A fitted model's guesses (not calculations)

We ran ML-r²SCAN on a dilute solid solution of beryllium in Ti (P6_3/mmc) and found that its solution energy relative to the elemental solute is 0.01 eV. When a dilute solid solution of tin in Sb (R-3m) is calculated with ML-r2SCAN+rVV10, the solution energy relative to the elemental solute is 0.05 eV. We ran ML-r²SCAN on a dilute solid solution of tantalum in β-Hf and found that its solution energy relative to the elemental solute is 0.56 eV. When a dilute solid solution of gallium in Ta (Im-3m) is calculated with ML-r²SCAN, the solution energy relative to the elemental solute is -0.40 eV. When a dilute solid solution of phosphorus in C (P6_3/mmc) is calculated with ML-r2SCAN+rVV10, the solution energy relative to the elemental solute is 4.99 eV. When a dilute solid solution of cobalt in Ag (Fm-3m) is calculated with ML-r²SCAN, the solution energy relative to the elemental solute is 1.19 eV. We ran ML-r²SCAN on a dilute Cu solute in Co (Pm-3n) and found that its solution energy relative to the elemental solute is 0.37 eV. We ran ML-r²SCAN on a dilute solid solution of titanium in face-centered tetragonal In and found that its solution energy relative to the elemental solute is 0.28 eV. We ran ML-r²SCAN on a dilute solid solution of arsenic in fcc Cu and found that its solution energy relative to the elemental solute is 0.36 eV. When a dilute solid solution of germanium in Bi (R-3m) is calculated with ML-r2SCAN+rVV10, the solution energy relative to the elemental solute is 0.67 eV. When a dilute solid solution of tellurium in Sn (I4_1/amd) is calculated with ML-r²SCAN, the solution energy relative to the elemental solute is -0.13 eV. We ran ML-r²SCAN on a dilute solid solution of platinum in fcc Pd and found that its solution energy relative to the elemental solute is -0.10 eV. When a dilute solid solution of ruthenium in fcc Au is calculated with ML-r²SCAN, the solution energy relative to the elemental solute is 1.41 eV. When a dilute solid solution of iron in Pt (Fm-3m) is calculated with ML-r²SCAN, the solution energy relative to the elemental solute is -1.36 eV. When a dilute solid solution of tantalum in face-centered cubic Rh is calculated with ML-r²SCAN, the solution energy relative to the elemental solute is -2.29 eV. We ran ML-r²SCAN on a dilute solid solution of chromium in Zr (Fm-3m) and found that its solution energy relative to the elemental solute is 0.67 eV. We ran ML-r²SCAN on a dilute solid solution of zinc in Ir (Fm-3m) and found that its solution energy relative to the elemental solute is -0.20 eV. When a dilute Sr solute in W (Im-3m) is calculated with ML-r²SCAN, the solution energy relative to the elemental solute is 6.27 eV. We ran ML-r²SCAN on a dilute solid solution of titanium in Al (Fm-3m) and found that its solution energy relative to the elemental solute is -1.15 eV. We ran ML-r²SCAN on a dilute solid solution of palladium in Yb (I4_1/amd) and found that its solution energy relative to the elemental solute is -1.24 eV. When a dilute Si solute in Ru (P63/mmc) is calculated with ML-r²SCAN, the solution energy relative to the elemental solute is -0.48 eV. When a dilute solid solution of titanium in Y (I4_1/amd) is calculated with ML-r²SCAN, the solution energy relative to the elemental solute is 0.75 eV.